These calculated values have been blurred a little, so none is exact.

Approximate HSE06 (VASP, on a learned potential's structure, coarse mesh) segregation energy per point defect for Σ7(123) Mo GB (form 2) + C_i (site 1) + C_Mo (tight site): -1.8 eV.
With approximate r2SCAN+rVV10 with HSE06 band edges, the valence band offset (HfSe2 relative to WTe2) for a bilayer with WTe2 on top of HfSe2 (remark: unreliable, as it has next to no gap; this method failed a lab check: barrier for holes) is about -0.94 eV.
The approximate HSE value of the shift of the VBO and CBO (Al0.25Ga0.75N − GaN) for arsenic substituted for nitrogen at the interface of Al0.25Ga0.75N grown on GaN(0001) (2.85 × 10¹⁴ atoms per square centimeter) is -0.2 eV.
The interfacial segregation energy relative to bulk AlAs for Zn in place of Al or Ga at the interface of AlAs on GaAs(001) (1.56×10¹⁴ per cm²), according to approximate HSE, is -0.20 eV.
Evaluating the (-2/-3) defect level below the bottom of the conduction band for C_Al–Ca_Al in α-aluminum oxide with approximate HSE gives about 2.1 eV.
The value we adopt for the approximate HSE metastable (-1/-2) defect level below the bottom of the conduction band of Cl_O–F_O in corundum (aluminum oxide) is 0.70 eV.
The short answer is that the approximate r²SCAN interfacial segregation energy relative to bulk GaAs for Mg in place of Al or Ga at the interface of Al0.5Ga0.5As on GaAs(001) (1.56×10¹⁴ per cm²) is -0.01 eV.
Property: work of interfacial separation per unit area; system: Bi(0001) on CeO2(110) (fluorite structure) (remark: this method failed a lab check: a work of adhesion's change between two substrates); approximate r2SCAN+rVV10 value: about 0.43 J m-2.
We report the approximate r²SCAN energy of segregation from the silicon interior to the interface for arsenic occupying the silicon site at the interface of GaP grown on (001)-oriented silicon (1.69 × 10¹⁴ atoms per square centimeter) as -0.07 eV.
